Machine-learning estimates, not calculations

estimated r2SCAN+rVV10 run on monoclinic SrNb2O6 (010)/half-Heusler TmNiSb (110) interface finished: interfacial work of separation = 1.29 J m-2
estimated r2SCAN+rVV10 run on Fm-3m DyH2(110) on P63/mmc Tb(0001) finished: interfacial work of separation = 1.74 J m-2